Surrogate-model predictions

cubic Co3O4(100) covered by orthorhombic InGaN2(100) [wurtzite (11-20)]; surrogate r2SCAN+rVV10; work of interfacial separation 2.9 J/m^2
interface between CuAu(101) and MoB(110); surrogate r2SCAN+rVV10 (remark: this method has passed no lab check, and failed one on pairs that react); work of separation (WoS) 2.8 J/m^2
bct In(110) covered by Cu3Au-type HfIr3(111); surrogate r2SCAN+rVV10; work of interfacial separation 3 J/m^2
CoAl(110) on ZnF2(100) (rutile structure); surrogate r2SCAN+rVV10 (remark: this method has passed no lab check, and failed one on pairs that react); work of separation (WoS) 0.9 J/m^2